Estimated by a model fitted to DFT

According to ML-estimated HSE06, an aluminum monovacancy paired with an arsenic antisite on the aluminum site (V(Al)–As(Al)) in aluminum arsenide has an E_bind for (As(Al)-V(Al))^3- from As(Al)^0 + V(Al)^3- (isolated defects minus complex) of 0.33 eV.
According to ML-estimated r2SCAN, migration of the platinum interstitial in indium phosphide (q=+1) has a migration barrier of 0.6 eV.
At the ML-predicted HSE06 level, Cl on O's site next to interstitial Co in θ-Al2O3 in C2/m shows an E_bind for (Cl(O)-Co(i))^0 from Cl(O)^+ + Co(i)^- (isolated defects minus complex) of 1.26 eV.
According to ML-HSE06, the lithium interstitial paired with the carbon interstitial (Li(i)–C(i)) in silicon has an E_bind for (C(i)-Li(i))^- from C(i)^- + Li(i)^+ + e⁻ (isolated defects minus complex) of 1.3 eV.